{"formula": "Sr4CaMg5", "sg": "P4/mmm", "xc": "ML-r2SCAN meta-GGA", "rigidity modulus [GPa]": 13}
{"formula": "a-Si-Al-Ca-O (cation ratio Si:Al:Ca = 92:6:2)", "xc": "ML-r2SCAN+rVV10", "remark": "a learned potential made the glass", "E_form [eV per atom]": -3.0}
{"formula": "tetragonal YCuSnGeAu", "sg": "No. 123", "xc": "ML-r2SCAN meta-GGA", "bulk modulus K [GPa]": 96}
{"formula": "Zr₂Pd/GaSb(110) stack", "xc": "ML-r2SCAN meta-GGA", "specific interface energy γi [J/m^2]": 0.0}
{"formula": "crystalline Zr₃PdN₄ on top of a-HfO₂, interfacial oxygen 4.5 nm⁻²", "xc": "ML-r2SCAN meta-GGA", "remark": "a learned potential made the glass; this method failed a lab check", "metal gate effective work function [eV]": 4.5}
{"formula": "triclinic Mo₃Se₄", "sg": "No. 2", "case": "(01-1) face", "xc": "an ML model of the study of adsorption in HSE06+D4 (starting from r2SCAN's structures)", "HSE06-D4 adsorption energy of OH [eV]": 0.3}
{"formula": "monolayer ZrS3 on Nb2CS2", "xc": "ML-r2SCAN+rVV10 with HSE06 band edges", "remark": "this method failed a lab check", "electron barrier height [eV]": 1.0}
{"formula": "Zr2Pd on 4H-SiC(0001)", "xc": "ML-r2SCAN meta-GGA", "specific interface energy γi [J/m^2]": 1.0}
{"formula": "K2RbMg6Cd6As9", "sg": "P-3", "xc": "ML-r2SCAN meta-GGA", "ε∞ (r2SCAN)": 9}
{"formula": "hexagonal Pr₂Ge₃O₉", "sg": "No. 176", "xc": "ML-r2SCAN meta-GGA", "ε∞ (r2SCAN)": 3.2}
{"formula": "Zn4Ga3Ge", "sg": "P2/c", "xc": "ML-r2SCAN meta-GGA", "formation energy per atom [eV per atom]": 0.1}
{"formula": "TiPt3 on AlP(001)", "xc": "ML-r2SCAN meta-GGA", "specific interface energy γi [J/m^2]": 0.5}
{"formula": "cubic Fe₃Nb₃B", "sg": "No. 227", "case": "(111) face", "xc": "ML-r2SCAN meta-GGA", "work function Φ [eV]": 4.0}
{"formula": "monoclinic In₂Na₄Si₈O₂₁", "sg": "No. 14", "xc": "ML-r2SCAN meta-GGA", "me* [m0]": 0.5}
{"formula": "cubic InCa₂SbO₆", "sg": "No. 225", "case": "(110) face", "xc": "ML-r2SCAN meta-GGA", "surface energy γ [J/m^2]": 1.4}
{"formula": "Ni17CuSn4Se4", "sg": "P4mm", "xc": "ML-r2SCAN meta-GGA", "Drude plasma frequency [eV]": 2.5}
{"formula": "amorphous germanium zinc silicon oxide (Ge₀.₄₈Zn₀.₄₁Si₀.₁₁O₁.₅₉)", "xc": "ML-r2SCAN+rVV10", "remark": "a learned potential made the glass", "E_form [eV per atom]": -1.8}
{"formula": "ZnSnF₆(01-12) (R-3)/SrAu₂O₄(112) (I4₁/a)", "xc": "ML-r2SCAN+rVV10 with HSE06 band edges", "valence band offset (ZnSnF₆ relative to SrAu₂O₄) [eV]": -3.2}
{"formula": "monoclinic Bi₂SbTe₃", "sg": "No. 12", "xc": "ML-r2SCAN and r2SCAN+rVV10", "static dielectric constant κ": 76}
{"formula": "SnF₄(001) (I4/mmm)/PbS(110) (Fm-3m), coincidence cell 2", "xc": "ML-r2SCAN+rVV10 with HSE06 band edges", "valence band offset (SnF₄ relative to PbS) [eV]": -5.6}
{"formula": "La3In on ZnS(110)", "xc": "ML-r2SCAN with HSE06 band edges", "remark": "this method failed a lab check", "electron barrier height [eV]": 0.8}
{"formula": "MnNbTe5", "sg": "P21/m", "xc": "ML-r2SCAN+rVV10", "formation energy per atom [eV per atom]": -0.4}
{"formula": "In₀.₃₇₅Al₀.₁₈₇₅Ga₀.₄₃₇₅As/Zn₀.₅₆₂₅Cd₀.₄₃₇₅Se₀.₆₂₅Te₀.₃₇₅ heterostructure, strained to InP (001)", "xc": "ML-HSE06 + SOC", "remark": "this method failed a lab check", "valence band offset (In₀.₃₇₅Al₀.₁₈₇₅Ga₀.₄₃₇₅As relative to Zn₀.₅₆₂₅Cd₀.₄₃₇₅Se₀.₆₂₅Te₀.₃₇₅) [eV]": 0.3}
{"formula": "rhombohedral AuGeNbO₅", "sg": "No. 166", "xc": "ML-r2SCAN meta-GGA", "bulk modulus K [GPa]": 140}
{"formula": "CaCd on top of a-HfO₂", "xc": "ML-r2SCAN meta-GGA", "remark": "a learned potential made the glass; this method failed a lab check", "metal gate effective work function [eV]": 3.3}
{"formula": "CuAu(101) on delafossite-type PtCoO₂(11−20)", "xc": "ML-r2SCAN+rVV10", "remark": "this method failed a lab check", "separation work [J/m^2]": 2.0}
{"formula": "VPt/In₂AsP(001) stack", "xc": "ML-r2SCAN meta-GGA", "specific interface energy γi [J/m^2]": 0.7}
{"formula": "amorphous hafnium zinc zirconium oxide (Hf₀.₄₆Zn₀.₂₉Zr₀.₂₅O₁.₇₁)", "xc": "ML-r2SCAN+rVV10", "remark": "a learned potential made the glass", "E_form [eV per atom]": -3.3}
{"formula": "orthorhombic MgTeO₃", "sg": "No. 61", "xc": "ML-r2SCAN meta-GGA", "electronic contribution to the dielectric constant": 3.6}
{"formula": "monoclinic Rb₂Na₄O", "sg": "No. 11", "case": "(001) face", "xc": "ML-r2SCAN meta-GGA", "surface energy γ [J/m^2]": 0.1}
{"formula": "tetragonal WMnO₄", "sg": "No. 109", "xc": "ML-r2SCAN+U", "average linear thermal expansivity at T = 300 K [ppm/°C]": 5}
{"formula": "a-AlSiON (25.1 at.% Al, 14.7 at.% Si, 46.3 at.% O and 13.8 at.% N)", "xc": "ML-r2SCAN meta-GGA", "remark": "a learned potential made the glass", "E_form [eV per atom]": -2.5}